Estimates for ideal, clean interfaces

formula & theory & remark & work of separation [J m⁻²] \\
\hline
RbHoO$_2$ (10-11) with a NiSi$_2$ (111) overlayer & surrogate r2SCAN+rVV10 & this method failed a lab check: work of separation & 0.68 \\
P63mc Ru7B3(10-10) on Pm-3m YbIn(100) & surrogate r2SCAN+rVV10 & - & 3.2 \\
SrHfO$_3$ (010) with a CuAl (001) overlayer & surrogate r2SCAN+rVV10 & this method failed a lab check: work of separation & 1.8 \\
Sc$_3$InN (100) with a LaTe (100) overlayer & surrogate r2SCAN+rVV10 & - & 1.7 \\
ScB$_2$ (0001) with a MnPt (101) overlayer & surrogate r2SCAN+rVV10 & - & 4.61 \\
P3121 AlAsO4(0001) on R-3m Ba3V2O8(0001) & surrogate r2SCAN+rVV10 & - & 1.33 \\
Ima2 Ca2Al2O5(010) on P2/c InTaO4(010) & surrogate r2SCAN+rVV10 & - & 1.74 \\
Ni$_3$P (100) with a tetragonal YSi$_2$ (001) overlayer & surrogate r2SCAN+rVV10 & - & 3.18 \\
SnSe (100) (Pnma) with a Re (10-10) overlayer & surrogate r2SCAN+rVV10 & this method failed a lab check: work of separation & 1.95 \\
Ga$_2$Te$_5$ (121) with a CsF (100) overlayer & surrogate r2SCAN+rVV10 & - & 0.24 \\
As$_2$Se$_3$ (010) with a Sr$_2$Nb$_5$O$_9$ (001) overlayer & surrogate r2SCAN+rVV10 & this method failed a lab check: work of separation & 0.92 \\
P4/nmm LaCuOSe(102) on Fm-3m Ba2MgWO6(100) & surrogate r2SCAN+rVV10 & - & 1.3 \\